Formula; Method; Remark; Zero-frequency dielectric constant
AlKYOxNy glass (Al:K:Y = 91:5:4, O:N = 70:30); ML-r²SCAN; a learned potential made the glass; 9.3
Ta0.72Al0.21Hf0.07O2.255 glass; ML-r²SCAN; a learned potential made the glass; 15.4
Ta0.57Zr0.43O2.285 glass; ML-r²SCAN; a learned potential made the glass; 20.8
Sn0.58Mg0.28Al0.14O1.65 glass; ML-r²SCAN; a learned potential made the glass; 13.0
amorphous Zr45Hf28Y14Al13 oxide; ML-r²SCAN; a learned potential made the glass; 20.1
Ge16Se42Te42 glass; ML-r²SCAN; a learned potential made the glass; 16.7
In0.73Sn0.15Zr0.09Si0.03O1.635 glass; ML-r²SCAN; a learned potential made the glass; 16.4
P25S7Sb35Se33 glass; ML-r²SCAN; a learned potential made the glass; 26.5
MgAlOxNy glass (Mg:Al = 71:29, O:N = 80:20); ML-r²SCAN; a learned potential made the glass; 10.0
Si0.6Mg0.35Ti0.05O1.65 glass; ML-r²SCAN; a learned potential made the glass; 6.46
Sc0.45Si0.34Nb0.21O1.88 glass; ML-r²SCAN; a learned potential made the glass; 13.0
Sn0.82Hf0.16Ge0.02O2 glass; ML-r²SCAN; a learned potential made the glass; 15.2